Predictions of a model fitted to DFT for real and hypothetical materials:

According to ML-r²SCAN, Bi2CuGeO6 (Pbcn) (at 300 K) has a heat capacity weighted anharmonic linewidth percent of frequency of 4.26.

According to ML-r2SCAN+rVV10 and r2SCAN, CsSe₃ (P2₁/m) has a strongest infrared line of 175 cm-1.

According to ML-r2SCAN+rVV10, HgZnSi₂Sb₄ (I4̄) (at a temperature of 300 K) has a median lifetime (heat carriers) of 54 ps.

According to ML-r²SCAN, Sr₃Hf₅Mn₃Ni₃Se₄S₉ (P2₁/m) has a spin polarisation of current of -14 %.

According to ML-r2SCAN+rVV10, Al₂Sb₄O₉ (P3̄1m) has an isochoric specific heat at 298 K of 0.408 J/(g K).

According to ML-r²SCAN, Sr3Zn4Os9Ru3 (I4/mmm) has a spin polarisation of current of 12 %.

At the ML-r²SCAN level, LaIr₂In₅ (Immm) shows an interband ε2 (5 eV) of 8.8.

At the ML-r2SCAN with HSE06 band edges level, ZrNi on AlGaN2(0001) (remark: this method failed a lab check) shows a hole barrier of 2.97 eV.

According to ML-r²SCAN, La2AgIr3 (Fmmm) has a mean interband ε2 from 800 to 2500 nm of 32.8.

At the ML-r2SCAN+rVV10 with HSE06 band edges level, I41/amd ThSiO4(110) on P-3m1 ZrSe2(0001), fit 2 shows a conduction offset (film less substrate) of 3.46 eV.

At the ML-HSE level, K₂BaRaY₂Si₆O₁₈ (P1) shows an estimated band gap with spin-orbit coupling of 6.39 eV.

According to ML-r²SCAN, MgNi₂P₂ (I4/mmm) has a resistivity times mean free path along worst axis of 12.8 ×10⁻¹⁶ Ω m².

At the ML-r2SCAN+U shifted to the HSE06 gap level, CsRbCd₂PoWF₁₂ (Pc) shows an onset of direct absorption at 10 per μm of 5.18 eV.

At the ML-r2SCAN + SOC level, KCdInCl₆ (P312) shows a valence spin splitting of 10.06 meV.

At the ML-r²SCAN level, Hf3ZrC4 (Cmmm) shows a reflectance (633 nm) of 44.6 %.

According to ML-r2SCAN+rVV10, BaCaMgPo₃ (R3̄c) has a vibrational free energy (200 K) of -24.2 meV/atom.

At the ML-r²SCAN level, LaMg3Cu8 (P3m1) shows a permittivity at 633 nm (ε1) of -12.8.

At the ML-r²SCAN level, CoV₃ (P6₃/mmc) shows a size of the spin polarisation at Fermi level of 1.7 %.

At the ML-HSE level, a Mg dopant on an Al site in ordered In₀.₇₅Al₀.₂₅Sb (P4̄3m) (remark: further charges may be stable) shows a transition level below conduction band (0/-1) of 0.83 eV.

According to ML-r²SCAN, WReB₄ (Pmma) has a volume of 9.19 Å³/atom.

According to ML-HSE, LaBiSn₂O₇ (Imma) has a refractive index of 2.12.

At the ML-r²SCAN level, Zr2Ti3GaSn5 (I4/mmm) shows a cohesive energy of 4.46 eV/atom.

At the ML-r2SCAN+rVV10 shifted to the HSE06 gap level, LiCa₂I₂Cl₂F (P1̄) shows a refractive index at 589 nm of 1.84.

According to ML-r2SCAN+U, MgNi₄O₅ (C2/m) has a log moment slope with log volume of 0.10.